Machine-learning estimates, not calculations

Calculations on Nb substituting for Mo paired with Ca substituting for Mo (Nb_{Mo}–Ca_{Mo}) in molybdenite (MoS₂) (No. 194) with surrogate HSE06 yield an E_b (positive if bound) for Ca_{Mo}²⁻ + Nb_{Mo}⁻ ⇌ (Ca_{Mo}–Nb_{Mo})³⁻ of -0.96 eV.
With ML-HSE06, we obtain for Nb substituting for W paired with Mg substituting for W (Nb_{W}–Mg_{W}) in 2H-WS₂ an E_b (positive if bound) for Mg_{W}⁻ + Nb_{W}⁻ ⇌ (Mg_{W}–Nb_{W})²⁻ of -0.33 eV.
Calculations on O substituting for F paired with C substituting for F (O_{F}–C_{F}) in CaF₂ (No. 225) with ML-estimated HSE06 (remark: shallow levels aren't counted) yield a (+/2+) double donor level above the valence band of 4.93 eV.
With estimated HSE06, we obtain for interstitial N paired with Au substituting for Ge (Nᵢ–Au_{Ge}) in zinc-blende SiGe (No. 216) (an ordered alloy) (remark: shallow levels aren't counted) a (-/0) acceptor level above the valence band of 0.47 eV.